ML-r²SCAN gives CoNiRhTi (Pmmm) a speed of sound (transverse waves) of 3.4 km s⁻¹. ML-r²SCAN gives AsHO (P21/m) a speed of sound (transverse waves) of 1.7 km s⁻¹. ML-r²SCAN predicts that FeRh4Ag2Sn (R3m) has a speed of sound (transverse waves) of 2.3 km s⁻¹. ML-r²SCAN predicts that BaBrCNS (P21/m) has a speed of sound (transverse waves) of 1.8 km s⁻¹. ML-r²SCAN gives As4S4Ta3V (P4/mmm) a speed of sound (transverse waves) of 2.9 km s⁻¹. ML-r²SCAN predicts that AuPd5V3 (Imm2) has a speed of sound (transverse waves) of 2.5 km s⁻¹. ML-r²SCAN gives F6GePd (P-31c) a speed of sound (transverse waves) of 2.4 km s⁻¹. ML-r²SCAN predicts that Al4BiCu3S12TiTl2 (C2) has a speed of sound (transverse waves) of 2.0 km s⁻¹. ML-r²SCAN predicts that Zr6OSe (R-3) has a speed of sound (transverse waves) of 2.8 km s⁻¹. ML-r²SCAN gives AuNiTi (P4/nmm) a speed of sound (transverse waves) of 2.2 km s⁻¹. ML-r2SCAN+rVV10 predicts that AlRh5Te2 (I4/mmm) has a speed of sound (transverse waves) of 2.1 km s⁻¹. ML-r2SCAN+U gives FeHgMo3O11Sr2 (P21212) a speed of sound (transverse waves) of 2.6 km s⁻¹. ML-r²SCAN predicts that N4SrAu4 (C2/m) has a speed of sound (transverse waves) of 1.3 km s⁻¹. ML-r²SCAN predicts that LaGaZrO5 (C2/c) has a speed of sound (transverse waves) of 3.1 km s⁻¹. ML-r²SCAN predicts that VMg2Al4 (R-3m) has a speed of sound (transverse waves) of 4.4 km s⁻¹. ML-r²SCAN predicts that Cr2Si2Sm (I4/mmm) has a speed of sound (transverse waves) of 3.4 km s⁻¹. ML-r²SCAN predicts that Cu2O12PdSr5Y2 (C2/m) has a speed of sound (transverse waves) of 3.2 km s⁻¹. ML-r²SCAN predicts that NiCu15 (P-6m2) has a speed of sound (transverse waves) of 2.5 km s⁻¹. ML-r2SCAN+rVV10 predicts that Bi2Mg2Sr (P-3m1) has a speed of sound (transverse waves) of 2.1 km s⁻¹. ML-r²SCAN gives FeGeP6 (C2/m) a speed of sound (transverse waves) of 4.7 km s⁻¹. ML-r²SCAN predicts that Sc2IrIn8 (P4/mmm) has a speed of sound (transverse waves) of 1.9 km s⁻¹. ML-r²SCAN predicts that BaIn6La (P4/mmm) has a speed of sound (transverse waves) of 1.8 km s⁻¹. ML-r²SCAN predicts that AlSn2S4 (Imm2) has a speed of sound (transverse waves) of 2.1 km s⁻¹. ML-r²SCAN gives Ca3CrLi2 (Immm) a speed of sound (transverse waves) of 2.5 km s⁻¹. ML-r²SCAN predicts that Au2La2Ni (C2/m) has a speed of sound (transverse waves) of 1.3 km s⁻¹. ML-r²SCAN predicts that Ga2Mg6Zn (C2/m) has a speed of sound (transverse waves) of 2.1 km s⁻¹. ML-r2SCAN+rVV10 gives NSm3Zn (Pm-3m) a speed of sound (transverse waves) of 2.7 km s⁻¹. ML-r2SCAN+rVV10 predicts that GaPo2Sn (R3m) has a speed of sound (transverse waves) of 1.3 km s⁻¹. ML-r²SCAN gives CoCuNiZr (F-43m) a speed of sound (transverse waves) of 2.7 km s⁻¹. ML-r²SCAN predicts that Ni2SiZn (P63/mmc) has a speed of sound (transverse waves) of 3.2 km s⁻¹. ML-r²SCAN gives LiTe2 (Pa-3) a speed of sound (transverse waves) of 1.7 km s⁻¹. ML-r²SCAN predicts that O6SeU (P21/c) has a speed of sound (transverse waves) of 1.9 km s⁻¹.